Estimated by a model fitted to DFT

| Compound | Theory | Remark | Result |
|---|---|---|---|
| TbPO4(100) (I41/amd) covered by Mo2C(101) (Pbcn) | surrogate r2SCAN+rVV10 | this method failed a lab check: work of separation | work of separation (WoS) 1.5 J/m² |
| V(110) on MoN(10−10) (δ-MoN structure) | surrogate r2SCAN+rVV10 | this method has passed no lab check, and failed one on pairs that react | interfacial cleavage energy 5.1 J/m² |
| TaIr3(100) (Pm-3m) covered by Cr3C2(100) (Pnma) | surrogate r2SCAN+rVV10 | - | work of separation (WoS) 5.9 J/m² |
| Ge(111) (Fd-3m) covered by YbPd(111) (Pm-3m) | surrogate r2SCAN+rVV10 | this method failed a lab check: work of separation | work of separation (WoS) 2.5 J/m² |
| YPtSb(100) (F-43m) covered by LaCd(111) (Pm-3m) | surrogate r2SCAN+rVV10 | this method failed a lab check: work of separation | work of separation (WoS) 2 J/m² |
| PbF2(111) (Fm-3m) covered by Yb(100) (Fm-3m) | surrogate r2SCAN+rVV10 | this method failed a lab check: work of separation | work of separation (WoS) 1.9 J/m² |
| Ti5Al2C3(0001) (R-3m) covered by PtTe(0001) (R-3m) | surrogate r2SCAN+rVV10 | - | work of separation (WoS) 2.7 J/m² |
| Ta(100) (Im-3m) covered by Rh(111) (Fm-3m) | surrogate r2SCAN+rVV10 | - | work of separation (WoS) 5.6 J/m² |
| ZrO2(11-1) (P21/c) covered by LuN(100) (Fm-3m) | surrogate r2SCAN+rVV10 | - | work of separation (WoS) 1.2 J/m² |
| Li2S(111) (Fm-3m) covered by Ni3N(0001) (P6322) | surrogate r2SCAN+rVV10 | this method failed a lab check: work of separation | work of separation (WoS) 1 J/m² |
| Fm-3m CsF(100) on I41/amd BaCu2O2(001) | surrogate r2SCAN+rVV10 | - | work of separation (WoS) 0.8 J/m² |
| MgAl2C2(10-11) (P-3m1) covered by Ca2GeO4(100) (Pnma) | surrogate r2SCAN+rVV10 | - | work of separation (WoS) 1.5 J/m² |